We used a machine-learned model to estimate what the named method would give for every value below; these are not calculations or measurements. Some random noise has been added.

Checked the ML-HSE06 binding energy (energy released when two neutral defects form a neutral pair) for the Au_Si substitutional defect with Cu occupying one Si site as its nearest neighbour in SiGe, ordered as zinc blende (the real alloy is random) and got 0.69 eV.
In this work, the neutral complex binding energy for the Zr interstitial and the Sb_Se substitutional defect in adjacent positions in the WSe2 (P63/mmc) lattice at the ML-HSE06 level is 1.44 eV.
According to ML-HSE06, the binding energy for the Li_Si substitutional defect immediately neighbouring an extra Cr atom between lattice sites in SiGe (F-43m) (remark: all defects neutral) equals 2.04 eV.
In the case of interstitial Pt as a nearest neighbour of the Br-on-O substitution in θ-Al2O3, the pair binding energy (energy of the isolated neutral defects minus that of the neutral pair) from ML-HSE06 is -0.26 eV.
[ML-HSE06] The neutral-state binding energy for the centre in CeO2 resulting from the capture of an interstitial Na atom by a single Ce vacancy is 4.6 eV.
We consider Cr at an interstitial site held at the dopant-decorated vacancy TeV in silicon, for which the ML-HSE06 capture energy (drop in energy on adding one neutral interstitial to the neutral cluster) is 2.9 eV.
Note on the H_i defect immediately neighbouring one Ti atom in an interstitial position in tetragonal SrTiO3: pair binding strength (energy by which the neutral pair lies below its separate neutral constituents) with ML-HSE06 is 0.39 eV.
The ML-HSE06 data give the binding energy for substitutional Cr and one Cr atom in place of a host Si atom in adjacent positions in the Si lattice (remark: all defects neutral) as 2.2 eV.
